Machine-learning estimates

compound, functional, remark, work of adhesion Wad for rigid separation [J/m^2]
a-Al₂O₃ with a crystalline TaVN₂ overlayer, ML-r2SCAN meta-GGA, a learned potential made the glass, 1.73